Estimated by a model fitted to DFT

ML-r2SCAN gives interstitial Ge atoms, q = 0 in zinc-blende GaSb a long-range migration barrier of 0.63 eV.